Estimated by a model fitted to DFT

monoclinic HfO2, one Li atom in place of a host Hf atom immediately neighbouring the C_O substitutional defect; surrogate HSE06 (remark: shallow levels aren't counted); E(+3/+1) − E_VBM: 2.36 eV
hafnon, HfSiO4, Al on Si's site next to Ga on Hf's site; estimated HSE06 (remark: shallow levels aren't counted); ε(+1/0) referenced to the valence band edge: 0.25 eV
wurtzite AlN, calcium in place of one aluminum atom paired with a W_Al substitution; surrogate HSE06 (remark: shallow levels aren't counted); transition level above valence band (-1/-2): 5.36 eV
crystalline InGaZnO4, with Ga and Zn ordered in rows, P_O-Sn_Ga pair; ML-HSE06 (remark: shallow levels aren't counted); +1/0 charge-state transition energy above the VBM: 1.52 eV
bixbyite In2O3 [Ia-3], complex of Fe substituting for In and Be substituting for In at nearest-neighbour separation; ML-predicted HSE06 (remark: shallow levels aren't counted); 0/-1 ionization level above the VBM: 1.4 eV
4H-SiC, Y_C substitution next to a Ni interstitial; estimated HSE06 (remark: shallow levels aren't counted); thermodynamic charge transition level (0/-1) from the valence band: 2.2 eV
α-quartz SiO2, Sn at a site normally held by Si as a nearest neighbour of one Li atom in place of a host Si atom; ML-HSE06 (remark: shallow levels aren't counted); transition level above valence band (+1/0): 1.73 eV
monoclinic ZrO2, Cd at a site normally held by Zr and an interstitial H atom on neighbouring sites; ML-HSE06 (remark: shallow levels aren't counted); thermodynamic +2/+1 level above the valence band: 0.2 eV
zircon, ZrSiO4, P_O-Sr_Zr complex; ML-estimated HSE06 (remark: shallow levels aren't counted); -1/-2 charge-state transition energy above the VBM: 3.59 eV
beta-Si3N4, complex of Br on the N site and a Hf_Si substitution; ML-estimated HSE06 (remark: shallow levels aren't counted); 0/-1 thermodynamic level (from VBM): 4.59 eV
2H-MoS2 [P63/mmc], Nb on the Mo sublattice and the Sr_Mo substitutional defect on neighbouring sites; ML-estimated HSE06 (remark: shallow levels aren't counted); transition level above valence band (-2/-3): 1.23 eV
α-Al2O3, nearest-neighbour pair of one Si atom in place of a host Al atom and substitutional Cu on the Al site; ML-predicted HSE06 (remark: shallow levels aren't counted); energy of the -1/-3 transition above the valence band top: 7.65 eV
silicon, substitutional bismuth on the silicon sublattice next to a chlorine interstitial; surrogate HSE06 (remark: shallow levels aren't counted); ε(+2/0) referenced to the valence band edge: 0.61 eV
fluorite CaF2, magnesium atom occupying a calcium site paired with a fluorine interstitial; surrogate HSE06 (remark: shallow levels aren't counted); E(+1/0) − E_VBM: 1.08 eV
zinc-blende GaP, Se substituting for P with a vacant Ga site as its nearest neighbour; ML-HSE06 (remark: shallow levels aren't counted); transition level above valence band (0/-1): 0.48 eV
rutile GeO2, In occupying one Ge site next to a single Ge vacancy; surrogate HSE06 (remark: shallow levels aren't counted); ε(-3/-4) above the valence band maximum: 2.25 eV